Task: estimate the ML-r2SCAN result for AuNiCa3 [C2/m, #12].
Answer: intraband plasma energy at the r2SCAN level 2.93 eV

Q: What does ML-r2SCAN with hybrid band edges give for amorphous Ta0.6Si0.4O2.3 on Si (remark: a learned potential made the glass; this method failed a lab check)?
A: The conduction band offset (CBO, Ta0.6Si0.4O2.3 relative to Si) is 0.91 eV.

Task: estimate the ML-HSE06 result for the (1 1 -1) face of PS2 [C2/m, #12] (from the bulk band edges).
Answer: ionization energy 5.75 eV

Q: What does an ML model of a dielectric-dependent hybrid + spin-orbit coupling give for the KTa0.5Nb0.5O3/NaSbO3 heterojunction (substrate: SrTiO3(001)) (remark: this method failed a lab check)?
A: The conduction-band offset (NaSbO3 minus KTa0.5Nb0.5O3) is -0.67 eV.